## Re2SiP2 (space group P-4c2), (112) surface
ML-r2SCAN results
E_vac − E_VBM: 4.91 eV

## Mg5SeS4(001) surface (space group C2/m)
ML-r2SCAN+D4 results
E_vac − E_VBM: 5.99 eV